Estimated by a model fitted to DFT

ML-r2SCAN+rVV10 predicts that cubic NiAl(110) with a tetragonal WB(001) overlayer has a work of separation (WoS) of 3.81 J/m2.

ML-r2SCAN+rVV10 gives cubic Mg2Sn(110) with a hexagonal TaSi2(10-10) overlayer (remark: this method failed a lab check: work of separation) a work of separation (WoS) of 1.86 J/m2.

ML-r2SCAN+rVV10 predicts that cubic YN(100) with an orthorhombic WP2(010) overlayer (remark: this method failed a lab check: work of separation) has a work of separation (WoS) of 1.05 J/m2.

ML-r2SCAN+rVV10 predicts that hexagonal FeSn(0001) with a tetragonal Gd2BiO2(001) overlayer has a work of separation (WoS) of 2.78 J/m2.

ML-r2SCAN+rVV10 gives tetragonal ZrSiSe(001) with a cubic ScS(100) overlayer a work of separation (WoS) of 1.12 J/m2.

ML-r2SCAN+rVV10 gives trigonal Ag2BaS2(0001) with a rhombohedral Bi2Te2S(0001) overlayer a work of separation (WoS) of 0.57 J/m2.

ML-r2SCAN+rVV10 gives rhombohedral RbTmO2(10-14) with a tetragonal TaRu(101) overlayer (remark: this method failed a lab check: work of separation) a work of separation (WoS) of 1.72 J/m2.

ML-r2SCAN+rVV10 predicts that cubic HfRu(100) with a hexagonal MoP(10-10) overlayer has a work of separation (WoS) of 5.12 J/m2.

ML-r2SCAN+rVV10 gives tetragonal CoGa3(111) with a hexagonal Nb5N6(0001) overlayer a work of separation (WoS) of 2.46 J/m2.

ML-r2SCAN+rVV10 predicts that P4/nmm LaCuOS(001) on P42/m PdS(001) has a work of separation (WoS) of 1.5 J/m2.

ML-r2SCAN+rVV10 gives TiO2(100) (P42/mnm) with a tetragonal Mo3B2(110) overlayer (remark: this method failed a lab check: work of separation) a work of separation (WoS) of 2.28 J/m2.

ML-r2SCAN+rVV10 gives cubic ScPt(110) with a cubic SrHg(110) overlayer a work of separation (WoS) of 1.61 J/m2.

ML-r2SCAN+rVV10 predicts that cubic CeO2(111) with a hexagonal CuS(0001) overlayer (remark: this method failed a lab check: work of separation) has a work of separation (WoS) of 1.26 J/m2.

ML-r2SCAN+rVV10 gives tetragonal CaZnF4(001) with a tetragonal SmSF(001) overlayer a work of separation (WoS) of 1.15 J/m2.

ML-r2SCAN+rVV10 gives monoclinic MoO2(100) with an orthorhombic Co2Si(001) overlayer a work of separation (WoS) of 1.95 J/m2.

ML-r2SCAN+rVV10 gives rhombohedral Sr3V2O8(01-12) with an orthorhombic SrRuO3(010) overlayer (remark: this method failed a lab check: work of separation) a work of separation (WoS) of 0.96 J/m2.

ML-r2SCAN+rVV10 gives cubic InAs(110) with a cubic LaS(100) overlayer (remark: this method failed a lab check: work of separation) a work of separation (WoS) of 1.13 J/m2.

ML-r2SCAN+rVV10 predicts that 4H-structured SiC(11−20) covered by Co(0001) (remark: this method failed its lab check) has an interfacial cleavage energy of 3.48 J/m2.

ML-r2SCAN+rVV10 predicts that La2SiO5(−101) covered by Ti(0001) (remark: this method failed a lab check: a work of adhesion's change between two substrates) has an interfacial cleavage energy of 1.74 J/m2.

ML-r2SCAN+rVV10 predicts that orthorhombic Ta3N5(023) with an orthorhombic PtO2(010) overlayer has a work of separation (WoS) of 1.66 J/m2.

ML-r2SCAN+rVV10 gives I4/mmm TiAl3(001) on P4/mmm MnPt(001) a work of separation (WoS) of 4.64 J/m2.

ML-r2SCAN+rVV10 predicts that F-43m GaAs(111)A on P-3m1 SrMg2Sb2(0001) has a work of separation (WoS) of 0.93 J/m2.

ML-r2SCAN+rVV10 predicts that cubic YPt2(110) with a hexagonal ZrB2(10-11) overlayer has a work of separation (WoS) of 3.28 J/m2.

ML-r2SCAN+rVV10 predicts that rhombohedral SnSb2Te4(0001) with a cubic MgCu2(111) overlayer (remark: this method failed a lab check: work of separation) has a work of separation (WoS) of 1.17 J/m2.

ML-r2SCAN+rVV10 predicts that B-terminated MgB2(10−14) covered by Sr(111) (remark: this method has passed no lab check, and failed one on pairs that react) has an interfacial cleavage energy of 1.75 J/m2.

ML-r2SCAN+rVV10 gives Re(0001) on CeO2(111) (fluorite structure) (remark: this method failed a lab check: a work of adhesion's change between two substrates) an interfacial cleavage energy of 2.22 J/m2.

ML-r2SCAN+rVV10 predicts that cubic BeS(111)B with a cubic BAs(111)B overlayer has a work of separation (WoS) of 1.66 J/m2.

ML-r2SCAN+rVV10 gives cubic Al(111) with a monoclinic Nb2Se(001) overlayer a work of separation (WoS) of 1.15 J/m2.

ML-r2SCAN+rVV10 gives orthorhombic BaZnF4(010) with a hexagonal SrP(10-10) overlayer a work of separation (WoS) of 0.94 J/m2.

ML-r2SCAN+rVV10 gives Cmcm Hf3AlN(010) on I4/mmm Y2BiO2(101) a work of separation (WoS) of 2.31 J/m2.

ML-r2SCAN+rVV10 gives Cmcm CaSO4(010) on Pnma Sr3GeO(010) a work of separation (WoS) of 1.08 J/m2.

ML-r2SCAN+rVV10 gives Im-3m Na(111) on I-42d SiO2(101) (remark: this method failed a lab check: work of separation) a work of separation (WoS) of 2.43 J/m2.